{"formula": "AgCuHgSnTe4", "sg": "I-4", "case": "(114) face", "xc": "ML-r2SCAN+rVV10", "surface energy [J/m²]": 0.45}
{"formula": "Sc solute in Ti at 800 K", "xc": "ML-r²SCAN", "free energy of segregation to grain boundaries [eV]": -0.11}
{"formula": "CaZrO3", "sg": "Pnma", "xc": "ML-HSE06", "electronic permittivity": 4.02}
{"formula": "crystalline IrRu deposited on a-Al2O3, with 2 interfacial O atoms per nm²", "xc": "ML-r²SCAN", "remark": "a learned potential made the glass", "unrelaxed work of separation [J/m²]": 1.41}
{"formula": "AgTiInTe3", "sg": "Cm", "case": "(010) surface, from the bulk band edges", "xc": "ML-HSE06", "ionization potential [eV]": 4.92}
{"formula": "Al2ZnRh", "sg": "P-3m1", "case": "(10-10) face", "xc": "ML-RPBE", "surface energy [J/m²]": 1.00}
{"formula": "C8H7BrClNO", "sg": "P2_1/c", "xc": "ML-r2SCAN+rVV10", "bulk modulus [GPa]": 13.2}
{"formula": "PdSiF6", "sg": "R-3", "case": "(10-14) face, from the bulk band edges", "xc": "ML-r2SCAN+U", "ionization potential [eV]": 9.29}
{"formula": "In0.8125Al0.1875As0.1875P0.8125/In0.6875Al0.3125P on InP(001)", "xc": "ML-HSE06 + spin-orbit coupling", "remark": "this method failed a lab check", "electron barrier from the first layer into the second [eV]": 0.26}
{"formula": "a-SiO2/a-HfO2 heterostructure with a ternary oxide interlayer of 75 cation% Ac and 25 cation% Gd", "xc": "ML-r²SCAN", "remark": "a learned potential made the glass; this method failed a lab check; the HfO2 is largely crystalline", "threshold shift [V]": -0.579}
{"formula": "gallium selenide monolayer/Td-WTe2 interface", "xc": "ML-r2SCAN+rVV10", "unrelaxed work of separation [J/m²]": 0.23}
{"formula": "platinum diselenide monolayer/thallium(0001) interface", "xc": "ML-r2SCAN+rVV10", "unrelaxed work of separation [J/m²]": 0.59}